Estimates for ideal, clean interfaces

Compound; Method; Remark; Work of separation [J/m²]
tetragonal Hf3Si2(110)/hexagonal MgB2(10-11) interface; ML-r2SCAN+rVV10; -; 3.95
D03 LaMg3(110)/cubic ZnS(110) interface; ML-r2SCAN+rVV10; this method failed a lab check: work of separation; 1.44